# ML estimates for materials that may not exist (not first-principles results)

bilayer MnPS3; ML-r2SCAN+rVV10 (remark: this method failed a lab check); separation work: 0.247 J m-2
BL CuAcP2Se6; ML-r2SCAN+rVV10 (remark: this method failed a lab check); separation work: 0.272 J m-2
BL YVS4; ML-r2SCAN+rVV10 (remark: this method failed a lab check); separation work: 0.253 J m-2
bilayer Cr3Te4; ML-r2SCAN+rVV10 (remark: this method failed a lab check); separation work: 0.390 J m-2
BL PbCl2; ML-r2SCAN+rVV10 (remark: this method failed a lab check); separation work: 0.254 J m-2
BL CsHg5Cl11; ML-r2SCAN+rVV10 (remark: this method failed a lab check); separation work: 0.375 J m-2
bilayer TaS3; ML-r2SCAN+rVV10 (remark: this method failed a lab check); separation work: 0.345 J m-2
BL SiAs; ML-r2SCAN+rVV10 (remark: this method failed a lab check); separation work: 0.257 J m-2
BL In2Se5; ML-r2SCAN+rVV10 (remark: this method failed a lab check); separation work: 0.317 J m-2
BL TaCo2Te3; ML-r2SCAN+rVV10 (remark: this method failed a lab check); separation work: 0.346 J m-2
bilayer VTe2Cl2; ML-r2SCAN+rVV10 (remark: this method failed a lab check); separation work: 0.255 J m-2
bilayer NiS2; ML-r2SCAN+rVV10 (remark: this method failed a lab check); separation work: 0.448 J m-2
bilayer InC6N6H4Ta2; ML-r2SCAN+rVV10 (remark: this method failed a lab check); separation work: 0.327 J m-2
BL Li2Pt(SeH)6; ML-r2SCAN+rVV10 (remark: this method failed a lab check); separation work: 0.304 J m-2
bilayer V2PdSe7; ML-r2SCAN+rVV10 (remark: this method failed a lab check); separation work: 0.360 J m-2
BL KHg5F11; ML-r2SCAN+rVV10 (remark: this method failed a lab check); separation work: 0.475 J m-2
bilayer NiPS3; ML-r2SCAN+rVV10 (remark: this method failed a lab check); separation work: 0.276 J m-2
BL Zr2GaS2; ML-r2SCAN+rVV10 (remark: this method failed a lab check); separation work: 0.383 J m-2
BL GaSiTe; ML-r2SCAN+rVV10 (remark: this method failed a lab check); separation work: 0.255 J m-2
bilayer Mg(OH)2; ML-r2SCAN+rVV10 (remark: this method failed a lab check); separation work: 0.553 J m-2
BL Ti5As2Te4; ML-r2SCAN+rVV10 (remark: this method failed a lab check); separation work: 0.378 J m-2
BL Hf2PSe2; ML-r2SCAN+rVV10 (remark: this method failed a lab check); separation work: 0.340 J m-2
BL BiSe2Ni2 (SG #12); ML-r2SCAN+rVV10 (remark: this method failed a lab check); separation work: 0.480 J m-2
BL Co2WS4; ML-r2SCAN+rVV10 (remark: this method failed a lab check); separation work: 0.344 J m-2
BL Pb2As2S5; ML-r2SCAN+rVV10 (remark: this method failed a lab check); separation work: 0.307 J m-2
BL KC2H3O3; ML-r2SCAN+rVV10 (remark: this method failed a lab check); separation work: 0.223 J m-2
BL ScPS3; ML-r2SCAN+rVV10 (remark: this method failed a lab check); separation work: 0.244 J m-2
bilayer Ni2Al2Te5; ML-r2SCAN+rVV10 (remark: this method failed a lab check); separation work: 0.295 J m-2
BL VTe2; ML-r2SCAN+rVV10 (remark: this method failed a lab check); separation work: 0.361 J m-2
BL CuTe2Br; ML-r2SCAN+rVV10 (remark: this method failed a lab check); separation work: 0.314 J m-2
bilayer SnSe; ML-r2SCAN+rVV10 (remark: this method failed a lab check); separation work: 0.494 J m-2
bilayer In2Te5 (group 15); ML-r2SCAN+rVV10 (remark: this method failed a lab check); separation work: 0.283 J m-2